Rough figures, taken from calculations and perturbed at random

An interstitial O atom immediately neighbouring an extra H atom between lattice sites in bixbyite Y2O3 was studied in approximate HSE06, where its binding energy of the neutral pair equals 2.82 eV.
Fe on the Ga sublattice adjacent to a vacancy on the Ga sublattice in wurtzite GaN was studied in approximate HSE06, where its reaction energy gain for Fe_Ga(0) + v_Ga(-1) → Fe_Ga–v_Ga(-1) equals 0.22 eV.
Interstitially diffusing Cl carrying total charge -1 in wurtzite BeO was studied in approximate HSE06, where its migration energy (in all three dimensions) equals 2.11 eV.
An oxygen vacancy beside a hafnium atom occupying a silicon site in α-quartz SiO2 was studied in approximate HSE06 (remark: at or just beyond a band edge in HSE06), where its -1/-2 thermodynamic level (from VBM) equals 7.94 eV.
Within approximate r2SCAN, Ru-site Ti with an adjacent Ru vacancy in hcp Ru is found to have a migration barrier (in all three dimensions) of 2.44 eV.
The In_Hf substitutional defect and the Si_Hf substitutional defect on neighbouring sites in monoclinic HfO2 was studied in approximate HSE06 (remark: the host may rearrange around In_Hf–Si_Hf(+1); the host may rearrange around In_Hf–Si_Hf(+2)), where its ε(+2/+1) referenced to the valence band edge equals -0.14 eV.
The As_Si-P_Si pair in silicon was studied in approximate HSE06, where its binding energy evaluated at the valence band's top equals -0.88 eV.
P at a site normally held by C with a vacant C site as its nearest neighbour in diamond was studied in approximate HSE06, where its 0/-1 thermodynamic level (from VBM) equals 0.41 eV.